Approximate values from a learned model for known or invented materials (not calculations).

At the ML-r2SCAN meta-GGA level, a neutral S vacancy in I2CdSnSe2S2 (C2) (S-rich) shows an E_f of 1.0 eV.
According to ML-r2SCAN meta-GGA, a neutral V vacancy in VAg2Au8 (P-1) (V-rich) has an E_f of 1.1 eV.